compound	space group	method	Im ε_inter at ħω = 5 eV
Sc6P5Se	C2/m	ML-r2SCAN+rVV10	9.4